Estimates for ideal, clean interfaces

{"compound": "tetragonal MoO2(100)/ScNi2(111) stack", "method": "ML-estimated r2SCAN+rVV10", "work of separation [J/m²]": 3.16}
{"compound": "PdHg(101)/Yb(100) stack", "method": "ML-estimated r2SCAN+rVV10", "work of separation [J/m²]": 2.35}
{"compound": "Fm-3m LaSe(100) on Cmcm V2B3(010)", "method": "ML-estimated r2SCAN+rVV10", "work of separation [J/m²]": 2.04}
{"compound": "CuAu3(100)/BaHBr(001) stack", "method": "ML-estimated r2SCAN+rVV10", "remark": "this method failed a lab check: work of separation", "work of separation [J/m²]": 0.55}
{"compound": "hexagonal CdS(11-20)/Ca2V2O7(100) stack", "method": "ML-estimated r2SCAN+rVV10", "work of separation [J/m²]": 0.73}
{"compound": "WC(10-11)/SmSI(0001) stack", "method": "ML-estimated r2SCAN+rVV10", "remark": "this method failed a lab check: work of separation", "work of separation [J/m²]": 0.75}
{"compound": "Ca4As2O(001)/RuTe2(100) stack", "method": "ML-estimated r2SCAN+rVV10", "work of separation [J/m²]": 0.61}
{"compound": "Pbam Ru5Si3(010) on Pnma MoGe2(001)", "method": "ML-estimated r2SCAN+rVV10", "work of separation [J/m²]": 3.91}
{"compound": "HfC(100)/TiSi(001) stack", "method": "ML-estimated r2SCAN+rVV10", "work of separation [J/m²]": 2.42}
{"compound": "XeF2(101)/SrO(100) stack", "method": "ML-estimated r2SCAN+rVV10", "work of separation [J/m²]": 0.48}
{"compound": "NiTe2(0001)/TaGe2(0001) stack", "method": "ML-estimated r2SCAN+rVV10", "work of separation [J/m²]": 1.29}
{"compound": "Po(100)/Mg3Sb2(10-11) stack", "method": "ML-estimated r2SCAN+rVV10", "remark": "this method failed a lab check: work of separation", "work of separation [J/m²]": 0.54}
{"compound": "R-3m Pt2Te3(0001) on Pnma NiGe(011)", "method": "ML-estimated r2SCAN+rVV10", "work of separation [J/m²]": 0.77}
{"compound": "Ti(0001)/Pd16S7(110) stack", "method": "ML-estimated r2SCAN+rVV10", "work of separation [J/m²]": 4.63}
{"compound": "Ac(100)/HoRh(111) stack", "method": "ML-estimated r2SCAN+rVV10", "work of separation [J/m²]": 2.74}
{"compound": "Ti3Al(10-10)/Au(100) stack", "method": "ML-estimated r2SCAN+rVV10", "work of separation [J/m²]": 3.91}
{"compound": "Pd20Te7(01-12)/Si(100) stack", "method": "ML-estimated r2SCAN+rVV10", "remark": "this method failed a lab check: work of separation", "work of separation [J/m²]": 2.53}
{"compound": "Ta4N5(001)/TaP(001) stack", "method": "ML-estimated r2SCAN+rVV10", "work of separation [J/m²]": 3.55}
{"compound": "Fm-3m PtIn2(111) on Fm-3m HoS(100)", "method": "ML-estimated r2SCAN+rVV10", "work of separation [J/m²]": 1.33}
{"compound": "Ru(0001) on top of S-ended Ti2SC(0001)", "method": "ML-estimated r2SCAN+rVV10", "remark": "this method has passed no lab check, and failed one on pairs that react", "work of separation [J/m²]": 2.49}
{"compound": "ThNi2(10-10)/NbAu2(11-20) stack", "method": "ML-estimated r2SCAN+rVV10", "work of separation [J/m²]": 3.75}
{"compound": "Au(100)/RbTmO2(0001) stack", "method": "ML-estimated r2SCAN+rVV10", "remark": "this method failed a lab check: work of separation", "work of separation [J/m²]": 0.54}
{"compound": "AgMg(110) on top of Mo2B(101)", "method": "ML-estimated r2SCAN+rVV10", "remark": "this method has passed no lab check, and failed one on pairs that react", "work of separation [J/m²]": 2.79}
{"compound": "Rb2PtS2(001)/Ca2Si(100) stack", "method": "ML-estimated r2SCAN+rVV10", "work of separation [J/m²]": 0.73}
{"compound": "P63/mmc Ru(10-10) on I4/m Hf5Te4(110)", "method": "ML-estimated r2SCAN+rVV10", "work of separation [J/m²]": 2.75}
{"compound": "Ti5Te4(110)/tetragonal MoO2(100) stack", "method": "ML-estimated r2SCAN+rVV10", "work of separation [J/m²]": 1.12}
{"compound": "Pm-3m NiAl(110) on Fm-3m Al(110)", "method": "ML-estimated r2SCAN+rVV10", "work of separation [J/m²]": 2.92}
{"compound": "CrSb(10-10)/Nb21S8(100) stack", "method": "ML-estimated r2SCAN+rVV10", "work of separation [J/m²]": 2.26}
{"compound": "Pnma Ru2Si(100) on Fm-3m Co2FeAl(110)", "method": "ML-estimated r2SCAN+rVV10", "work of separation [J/m²]": 3.96}
{"compound": "hexagonal YSi2(11-20)/RbErS2(0001) stack", "method": "ML-estimated r2SCAN+rVV10", "remark": "this method failed a lab check: work of separation", "work of separation [J/m²]": 0.32}
{"compound": "TaNi2(112)/Nb3Au(100) stack", "method": "ML-estimated r2SCAN+rVV10", "work of separation [J/m²]": 4.69}
{"compound": "Ti3AlC(111)/CaMg2N2(0001) stack", "method": "ML-estimated r2SCAN+rVV10", "remark": "this method failed a lab check: work of separation", "work of separation [J/m²]": 2.32}